Machine-learning estimates, not calculations

{"compound": "monoclinic ZrO2", "space_group": "P21/c", "system": "Sr on Zr's site next to interstitial Li", "method": "ML-predicted HSE06", "binding energy (positive if they attract) (Fermi level at the conduction band's bottom) [eV]": 0.35}
{"compound": "2H-Se2W", "system": "Ti_W-Nb_W", "method": "ML-estimated HSE06", "binding energy (positive if they attract) (Fermi level at the conduction band's bottom) [eV]": -1.05}
{"compound": "sinoite (N2OSi2)", "system": "Se_N-Ca_Si", "method": "ML-HSE06", "binding energy (positive if they attract) (Ca_Si(-2) + Se_N(+1) → Ca_Si–Se_N(-1)) [eV]": 2.16}
{"compound": "2H-MoS2", "space_group": "P63/mmc", "system": "Na_i-Ta_Mo", "method": "ML-HSE06", "binding energy (positive if they attract) (between neutral defects) [eV]": 1.82}